Provenance: each value below was estimated by a machine-learned model emulating the named method, and none was calculated or measured. Some random noise has been added.

For the binding energy of the complex for neutral defects (positive if bound) of a nearest-neighbor Nb_Si–Pt_Si pair in silicon, ML-predicted HSE06 yields about 1.8 eV.
Note that the ML-predicted HSE06 binding energy (positive if they attract) (between neutral defects) for the Sb-Mg pair (SbGe–MgGe) in zinc-blende Si₀.₅Ge₀.₅ (F4̄3m, #216, atomically ordered alloy) is 1.6 eV.
The ML-predicted HSE06 value of the complex binding energy (neutral defects, > 0 is attractive) for F_i–Au_Si in Si is 0.9 eV.
With ML-predicted HSE06, the binding energy E_b for neutral pair from neutral constituents (positive = bound) for Sb on Ge's site next to interstitial C in diamond-cubic Ge (Fd-3m) is about 0.6 eV.
